According to ML-r²SCAN, Nd2CF2 (space group P-3m1) (remark: 4f levels left out) has an estimated V(∂Eg^dir/∂V) of 0.67 eV.

At the ML-r2SCAN+rVV10 level, cadmium tetrabromoaluminate (CdAl2Br8) (space group C2/m) shows an estimated V(∂Eg^dir/∂V) of 0.38 eV.

At the ML-r²SCAN level, Sr2IrNbO6 (space group P63/mmc) shows an estimated V(∂Eg^dir/∂V) of -2.15 eV.

At the ML-r²SCAN level, Zn3Al2O5Cl2 (space group P212121) shows an estimated V(∂Eg^dir/∂V) of -2.36 eV.

According to ML-r2SCAN+rVV10, C8H5NO6 (space group C2/c) has an estimated V(∂Eg^dir/∂V) of 1.05 eV.

At the ML-r2SCAN+rVV10 level, Bi2Sr2Se5 (space group P-3m1) shows an estimated V(∂Eg^dir/∂V) of 2.59 eV.

At the ML-r²SCAN level, MgMnTe2 (space group R3m) shows an estimated V(∂Eg^dir/∂V) of 1.37 eV.

According to ML-r²SCAN, Tm(OH)2Cl (space group Pnma) (remark: 4f levels left out) has an estimated V(∂Eg^dir/∂V) of -0.39 eV.

At the ML-r²SCAN level, CdHfS3 (space group Pnma) shows an estimated V(∂Eg^dir/∂V) of 1.72 eV.

According to ML-r2SCAN+rVV10, Ag2Sn2Se5 (space group C2/c) has an estimated V(∂Eg^dir/∂V) of 0.33 eV.

At the ML-r2SCAN+U level, Ni2FeO3 (space group C2/c) shows an estimated V(∂Eg^dir/∂V) of -0.90 eV.

According to ML-r2SCAN+rVV10, Cd3MgTe4 (space group Imm2) has an estimated V(∂Eg^dir/∂V) of -3.39 eV.

According to ML-r2SCAN+rVV10, Rb3Sr9Sb3As3P (space group P21/c) has an estimated V(∂Eg^dir/∂V) of -1.76 eV.

According to ML-r²SCAN, cadmium zirconate (CdZrO3) (space group Pnma) has an estimated V(∂Eg^dir/∂V) of -4.90 eV.

According to ML-r2SCAN+U, MnBr2·4H2O (space group P21/c) has an estimated V(∂Eg^dir/∂V) of -0.86 eV.

At the ML-r²SCAN level, BaSrHfSiO6 (space group Imm2) shows an estimated V(∂Eg^dir/∂V) of -3.11 eV.

According to ML-r²SCAN, La2GaRhO6 (space group Fm-3m) has an estimated V(∂Eg^dir/∂V) of -4.56 eV.

According to ML-r2SCAN+U, Co2In2O7 (space group I41/amd) has an estimated V(∂Eg^dir/∂V) of 0.05 eV.

At the ML-r²SCAN level, Zn2HfO4 (space group Fddd) shows an estimated V(∂Eg^dir/∂V) of -1.64 eV.

According to ML-r2SCAN+U, NiAc2CrO6 (space group P-1) has an estimated V(∂Eg^dir/∂V) of 0.42 eV.

At the ML-r²SCAN level, PbBAsO5 (space group P31) shows an estimated V(∂Eg^dir/∂V) of -1.48 eV.

According to ML-r²SCAN, CdK2F11 (space group I4/mcm) has an estimated V(∂Eg^dir/∂V) of 0.33 eV.

According to ML-r2SCAN+rVV10, BaLaAgS3 (space group C2/m) has an estimated V(∂Eg^dir/∂V) of 2.72 eV.

According to ML-r²SCAN, BiGaO3 (space group I-4) has an estimated V(∂Eg^dir/∂V) of 0.98 eV.